Machine-learning estimates, not calculations

1. B1 MgO, nearest-neighbour configuration of substitutional Hf on the Mg site and one Br atom in place of a host O atom: ML-HSE06 (remark: shallow levels aren't counted) transition level above valence band (+2/+1) 4.88 eV
2. monoclinic ZrO2, Ba occupying one Zr site adjacent to one Ta atom in place of a host Zr atom: ML-HSE06 (remark: shallow levels aren't counted) ε(+2/+1) − E_V 0.54 eV
3. β-Ga2O3, Hf on Ga's site next to interstitial Cl: ML-predicted HSE06 (remark: shallow levels aren't counted) location of ε(+1/0) above the valence band edge 2.98 eV
4. wurtzite AlN in P63mc, S on the N sublattice as a nearest neighbour of a single Sn atom replacing Al: ML-estimated HSE06 (remark: shallow levels aren't counted) +2/0 level relative to the VBM 3.56 eV
5. β-Si3N4 in P63/m, As on Si's site next to interstitial O: ML-estimated HSE06 (remark: shallow levels aren't counted) transition level above valence band (-1/-3) 4.58 eV
6. wurtzite GaN, tungsten in place of one gallium atom beside a Lu_Ga substitution: ML-HSE06 (remark: shallow levels aren't counted) position of the +1/0 level above the VBM 2.88 eV
7. cubic Sc2O3, complex of Al at a Sc site and Hf in place of one Sc atom: ML-HSE06 (remark: shallow levels aren't counted) +1/-1 charge-state transition energy above the VBM 5.2 eV
8. monoclinic HfO2, Be on Hf's site next to W on Hf's site: ML-estimated HSE06 (remark: shallow levels aren't counted) thermodynamic -2/-3 level above the valence band 5.31 eV
9. 4H-SiC in P63mc, B_C-La_Si complex: ML-estimated HSE06 (remark: shallow levels aren't counted) +2/+1 level relative to the VBM 0.23 eV
10. InGaZnO4 in P2/m, one Na atom in an interstitial position with Sn on the Zn sublattice as its nearest neighbour, an ordered alloy: ML-estimated HSE06 (remark: shallow levels aren't counted) location of ε(+2/+1) above the valence band edge 2.74 eV
11. zinc-blende SiGe, nearest-neighbour configuration of interstitial O and a single Cu interstitial, an ordered alloy: ML-estimated HSE06 (remark: shallow levels aren't counted) E(+1/-1) − E_VBM 1 eV
12. zinc-blende ZnTe, Ca_Zn-N_i pair: ML-HSE06 (remark: shallow levels aren't counted) thermodynamic +1/0 level above the valence band 0.18 eV
13. bixbyite In2O3, one S atom in place of a host O atom as a nearest neighbour of the Cu_i defect: surrogate HSE06 (remark: shallow levels aren't counted) transition level for +7/+6 relative to the VBM 0.12 eV
14. zinc-blende GaP, Cd on Ga's site next to interstitial F: ML-predicted HSE06 (remark: shallow levels aren't counted) (0/-2) level measured from the valence band maximum 0.78 eV
15. HfZrO4 in Pc, nearest-neighbor pair of a manganese atom at an interstitial site and substitutional titanium on the hafnium sublattice, an ordered alloy: ML-HSE06 (remark: shallow levels aren't counted) transition level above valence band (+2/+1) 2.74 eV
16. A-La2O3, nearest-neighbor pair of an extra, interstitial Ni atom and C on the O site: ML-predicted HSE06 (remark: shallow levels aren't counted) energy of the +4/+2 transition above the valence band top 2.8 eV
17. silicon, Zn occupying one Si site paired with an extra Cl atom between lattice sites at nearest-neighbour distance: ML-predicted HSE06 (remark: shallow levels aren't counted) thermodynamic 0/-1 level above the valence band 0.48 eV
18. bixbyite Y2O3, Mg on Y's site next to interstitial O: estimated HSE06 (remark: shallow levels aren't counted) transition level above valence band (0/-1) 1.39 eV
19. rhombohedral LaAlO3, interstitial Fe next to interstitial N: ML-HSE06 (remark: shallow levels aren't counted) thermodynamic charge transition level (0/-1) from the valence band 4.25 eV
20. anatase TiO2, vacant Ti site beside Se substituting for O: surrogate HSE06 (remark: shallow levels aren't counted) +2/+1 level relative to the VBM 2.18 eV
21. α-quartz SiO2, Sr on Si's site next to Zr on Si's site: ML-HSE06 (remark: shallow levels aren't counted) position of the +1/0 level above the VBM 0.97 eV
22. theta-Al2O3 in C2/m, substitutional Ge on the Al sublattice paired with Zr at an Al site: ML-predicted HSE06 (remark: shallow levels aren't counted) ε(-1/-2) − E_V 6.19 eV
23. h-BN in P63/mmc, sodium in place of one boron atom next to scandium replacing a boron atom: surrogate HSE06 (remark: shallow levels aren't counted) +1/0 thermodynamic level (from VBM) 0.63 eV
24. zinc-blende GaAs, Al on Ga's site next to interstitial Be: ML-HSE06 (remark: shallow levels aren't counted) +2/0 level, VBM-referenced 0.98 eV